Al0.875Ga0.125As0.8125Sb0.1875/GaAs0.8125P0.1875 on InAs(110) / ML-HSE06+SOC (remark: this method failed a lab check) / conduction band discontinuity ΔEc (positive if higher in GaAs₀.₈₁₂₅P₀.₁₈₇₅) -0.79 eV
AgBe₂AlS₄ in #7 / ML-DFT (r2SCAN) (remark: without LO-TO splitting) / highest phonon wavenumber at q = 0 (without LO–TO splitting) 579 cm⁻¹
In₀.₃₁₂₅Al₀.₆₈₇₅N/Al₀.₆₂₅Ga₀.₃₇₅N heterojunction, strained to AlN (0001) / ML-HSE06+SOC (remark: this method failed a lab check) / conduction band discontinuity ΔEc (positive if higher in Al₀.₆₂₅Ga₀.₃₇₅N) 1.13 eV
non-crystalline Ti₁₇.₂Al₁₅.₁Si₃.₆O₆₄.₂ / ML-DFT (r2SCAN) (remark: a learned potential made the glass) / form. energy -3.01 eV/atom